Values estimated by a neural network for known or invented materials.

monoclinic Zr2ZnGa2 (space group C2/m, no. 12), (110) surface
functional: ML-r2SCAN meta-GGA
surface energy: 1.8 J/m2

cubic iridium triphosphide (IrP3) (space group Im-3, no. 204), S substitutional on P (S_P)
functional: ML-HSE06 hybrid DFT
remark: further charges may be stable
transition level above valence band (+1/0): 0.1 eV

La4As2O3S6 (space group Iba2), (100) surface
functional: ML-r²SCAN+rVV10
ionization potential: 5.5 eV

amorphous In26Si16Se58
functional: ML-r²SCAN+rVV10
remark: a learned potential made the glass
density: 4.6 g/cm³